Surrogate-model predictions

{"compound": "Ni3N(0001)/Ge(111) interface", "method": "ML-predicted r2SCAN+rVV10", "remark": "this method failed a lab check: work of separation", "work of separation W_sep [J/m^2]": 3}
{"compound": "P4/mmm NbIr(110) on P6/mmm BaAg5(10-10)", "method": "ML-predicted r2SCAN+rVV10", "work of separation W_sep [J/m^2]": 2.5}
{"compound": "Cmcm NiB(010) on R3m NiS(11-20)", "method": "ML-predicted r2SCAN+rVV10", "work of separation W_sep [J/m^2]": 1.7}
{"compound": "CrCl3(0001)/InN(10-10) interface", "method": "ML-predicted r2SCAN+rVV10", "work of separation W_sep [J/m^2]": 0.4}
{"compound": "Im-3m Mo(111) on Pm-3m Cu3Au(111)", "method": "ML-predicted r2SCAN+rVV10", "work of separation W_sep [J/m^2]": 3.4}
{"compound": "FeSn(20-21)/Cr3C2(001) interface", "method": "ML-predicted r2SCAN+rVV10", "work of separation W_sep [J/m^2]": 3.3}
{"compound": "I-42m V3S(101) on Pmmn Cu3Al(100)", "method": "ML-predicted r2SCAN+rVV10", "work of separation W_sep [J/m^2]": 2.8}
{"compound": "Pt3Sn(111) on Mo-ended Mo3Si(110) (A15 structure)", "method": "ML-predicted r2SCAN+rVV10", "remark": "this method has passed no lab check, and failed one on pairs that react", "work of separation W_sep [J/m^2]": 4}
{"compound": "P63/mmc VP(10-10) on I4/m Nb5Se4(110)", "method": "ML-predicted r2SCAN+rVV10", "work of separation W_sep [J/m^2]": 1.1}
{"compound": "Co2Si(101)/Ti5Se4(110) interface", "method": "ML-predicted r2SCAN+rVV10", "work of separation W_sep [J/m^2]": 2.4}
{"compound": "orthorhombic BiVO4(010)/ZrS3(001) interface", "method": "ML-predicted r2SCAN+rVV10", "work of separation W_sep [J/m^2]": 0.2}
{"compound": "TaB(111)/WSi2(101) interface", "method": "ML-predicted r2SCAN+rVV10", "work of separation W_sep [J/m^2]": 3.8}
{"compound": "cubic C(110)/cubic GeTe(111) interface", "method": "ML-predicted r2SCAN+rVV10", "work of separation W_sep [J/m^2]": 1.8}
{"compound": "Pd3Te2(021)/PaAs2(001) interface", "method": "ML-predicted r2SCAN+rVV10", "work of separation W_sep [J/m^2]": 1.5}
{"compound": "MoC(10-10)/BaPdS2(010) interface", "method": "ML-predicted r2SCAN+rVV10", "remark": "this method failed a lab check: work of separation", "work of separation W_sep [J/m^2]": 1}
{"compound": "TaSi2(0001)/Be(0001) interface", "method": "ML-predicted r2SCAN+rVV10", "work of separation W_sep [J/m^2]": 3.1}
{"compound": "Al(111)/YPt3(100) interface", "method": "ML-predicted r2SCAN+rVV10", "work of separation W_sep [J/m^2]": 4.5}
{"compound": "CoAl2O4(100)/CaS(100) interface", "method": "ML-predicted r2SCAN+rVV10", "work of separation W_sep [J/m^2]": 1.5}
{"compound": "CaAg(010)/Sn(100) interface", "method": "ML-predicted r2SCAN+rVV10", "work of separation W_sep [J/m^2]": 1.4}
{"compound": "Nb3Au(100)/K(110) interface", "method": "ML-predicted r2SCAN+rVV10", "work of separation W_sep [J/m^2]": 1.2}
{"compound": "Ta2N(10-10)/Cu3NbS4(110) interface", "method": "ML-predicted r2SCAN+rVV10", "remark": "this method failed a lab check: work of separation", "work of separation W_sep [J/m^2]": 1.8}
{"compound": "NbIr(101)/TiO(20-1) interface", "method": "ML-predicted r2SCAN+rVV10", "work of separation W_sep [J/m^2]": 3.5}
{"compound": "Ta2C(0001)/DyCl3(001) interface", "method": "ML-predicted r2SCAN+rVV10", "remark": "this method failed a lab check: work of separation", "work of separation W_sep [J/m^2]": 1.1}
{"compound": "SrHCl(001)/Sr3As4(110) interface", "method": "ML-predicted r2SCAN+rVV10", "work of separation W_sep [J/m^2]": 0.4}